Machine-learning estimates, not calculations

The complex formed by substitutional Ag and substitutional vanadium in diamond cubic Si was studied in ML-estimated HSE, where its binding energy (positive if they attract) (Ag_Si(0) + vanadium_Si(+1) → Ag_Si–vanadium_Si(+1)) equals 1.01 eV. Al in place of one Ga atom next to Ta replacing a Ga atom in wurtzite GaN was studied in estimated HSE06, where its binding energy (positive if they attract) (Fermi level at mid-gap) equals 0 eV. Within ML-HSE06, the O vacancy and a single F interstitial on neighbouring sites in Hf0.5Zr0.5O2 in hafnia's polar orthorhombic form, with Hf and Zr in alternate (001) planes is found to have a binding energy (positive if they attract) (v_O(0) + F_i(-1) → v_O–F_i(-1)) of 0.73 eV. Within ML-estimated HSE06, Nb replacing a Si atom paired with Sb replacing a Si atom in zinc-blende SiGe (F-43m) (an ordered alloy) (remark: shallow levels aren't counted) is found to have an energy of the +2/+1 transition above the valence band top of 0.2 eV. Niobium at the zinc position next to the vanadium interstitial in zinc oxide (ZnO) was studied in ML-estimated HSE06, where its binding energy (positive if they attract) (Nb_Zn(+1) + vanadium_i(+1) → Nb_Zn–vanadium_i(+2)) equals -0.12 eV. The Na_Si-Cu_i pair in α-quartz SiO2 was studied in estimated HSE06, where its binding energy of the +2 complex equals 1.95 eV. Within estimated r2SCAN, interstitial Ru in the +1 charge state in C (diamond-cubic) is found to have a long-range migration barrier of 2.82 eV. Within estimated HSE06, the Na interstitial immediately neighbouring the N_O substitutional defect in monoclinic HfO2 is found to have a E_B (neutral) of 4.3 eV. Within ML-HSE06, In on Ga's site next to interstitial F in zinc-blende GaAs (F-43m) (remark: shallow levels aren't counted) is found to have a location of ε(+1/-1) above the valence band edge of 0.17 eV. The nearest-neighbour configuration of an extra Cu atom between lattice sites and one N atom in place of a host O atom in β-Ga2O3 was studied in ML-estimated HSE06, where its stabilization energy of the pair in N_O(+1) + Cu_i(+2) → N_O–Cu_i(+3) equals -0.5 eV. A single Cu atom replacing Zr as a nearest neighbour of the O interstitial in monoclinic ZrO2 was studied in estimated HSE06, where its binding energy (positive if they attract) (between neutral defects) equals 1.44 eV. Sc on W's site next to Sc on W's site in bulk 2H-WSe2 was studied in ML-predicted HSE06, where its complex binding energy, Sc_W(0) + Sc_W(0) → Sc_W–Sc_W(0) equals 1.06 eV. A nearest-neighbor pair of Lu replacing an Al atom and Ga on the Al site in rhombohedral LaAlO3 was studied in ML-estimated HSE06, where its pair binding energy for a Fermi level at mid-gap equals 0.03 eV. Within ML-r2SCAN, the +1 state of mobile interstitial Mn in cuprite Cu2O is found to have an energy barrier for diffusion (excluding formation) of 0.54 eV. Within ML-predicted HSE06, the Cl_O-Nb_Sn pair in rutile SnO2 (P42/mnm) is found to have a charge-conserving binding energy for Cl_O(+1) + Nb_Sn(+1) → Cl_O–Nb_Sn(+2) of -0.37 eV. Within surrogate HSE06, a complex of substitutional gold on the carbon sublattice and an oxygen interstitial in 4H-SiC (remark: shallow levels aren't counted) is found to have a ε(-2/-3) measured down from the conduction band edge of 0.29 eV.